Values estimated by a neural network

At the ML-DFT (r2SCAN) level, Gd4PtCd [F-43m, no. 216] shows an enthalpy of formation of -0.61 eV atom⁻¹.
At the ML-hybrid DFT (HSE06) level, amorphous SiO2–Ta2O5–SrO (72.3 mol% SiO2, 13 mol% Ta2O5, 14.7 mol% SrO) (remark: a learned potential made the glass) shows a predicted electronic gap counting tail states of 5.13 eV.
At the ML-DFT (r2SCAN) level, a-HfO2 covered by largely disordered Be3Pt (remark: a learned potential made the glass) shows a rigid work of separation of 3.46 J/m^2.
According to ML-r2SCAN+rVV10 with HSE06 band edges, the diamond-type C(111)/Ir(001) interface has an n-type Schottky barrier of 4.08 eV.
According to ML-r2SCAN and r2SCAN+rVV10, Ba5Ca3Te8 [R-3m, no. 166] has a high-frequency dielectric constant ε_∞ of 5.61.
At the ML-DFT (r2SCAN) level, crystalline Hf3TaN4 on amorphous HfO2 (remark: a learned potential made the glass) shows a rigid work of separation of 1.42 J/m^2.
At the ML-r2SCAN+rVV10 level, amorphous WO3–Ta2O5–GeO2 (69.7 mol% WO3, 12.4 mol% Ta2O5, 18 mol% GeO2) (remark: a learned potential made the glass) shows a formation energy relative to the pure elements of -2.31 eV atom⁻¹.
At the ML-DFT (r2SCAN) level, Ac7Dy2Tl7Te15Se2 [R-3m, no. 166] shows a G-modulus of 18.7 GPa.
According to ML-r2SCAN+U, CaCoTi2O6 [C2/c] (at 300 K) has a lattice thermal conductivity κ_pure of isotopically pure material of 4.7 W/mK.
At the ML-r2SCAN+rVV10, quasi-harmonic to first order level, BeGa2S4 [I-4, no. 82] shows a mean linear thermal expansion coefficient at 300 K from r2SCAN of 7.1 10⁻⁶/K.
At the ML-DFT (r2SCAN) level, a dilute Zr solute in Sn [I41/amd] shows an enthalpy of dissolution of the solute from its elemental form of 0.24 eV.
At the ML model of a learned potential level, amorphous Al44La37Si13Ti6 oxide shows a density of 4.33 g cm⁻³.
At the ML-DFT (r2SCAN) level, La6Ti6Si5C [P312, no. 149] shows a bulk modulus B_0 of 73 GPa.
At the ML-r2SCAN+rVV10 level, Ba4PtTe5 [R-3m, no. 166] shows a G-modulus of 15.5 GPa.
At the ML-DFT (r2SCAN) level, amorphous Mg94Li6 oxynitride with 48% N (remark: a learned potential made the glass) shows a zero-frequency dielectric constant of 11.4.
According to ML-DFT (r2SCAN), amorphous Sb25Ge11Si59Ti5 (remark: a learned potential made the glass) has a zero-frequency dielectric constant of 18.9.
At the ML-r2SCAN+rVV10 level, Mg4TiS6 [R-3c] shows an electron effective mass m* of 1.82 m_0.
At the ML-r2SCAN+rVV10 level, zinc bromide [I41/acd, no. 142] (remark: without LO-TO splitting) shows a top zone-centre optical mode of 246 cm^-1.
At the ML-DFT (r2SCAN) level, NbCo4Au [F-43m, no. 216] shows a predicted electronic band gap of 0.00 eV.
According to ML-hybrid DFT (HSE06), CsRb2CdF5 [Immm, no. 71] has a predicted electronic band gap of 6.22 eV.
According to ML-r2SCAN+rVV10, Sb2Te3Pd6S4 [P63/mcm, no. 193] has an enthalpy of formation of -0.32 eV atom⁻¹.
According to ML-r2SCAN+U, GaInP2S6 [P-421m, no. 113] has a hole mass of 1.71 m_0.
At the ML-DFT (r2SCAN) level, KB3CN2 [Cmcm] shows a hole mass of 0.62 m_0.
According to ML-hybrid DFT (HSE06), Ca3Te2O9 [C2/c, no. 15] has a high-frequency dielectric constant ε_∞ of 3.46.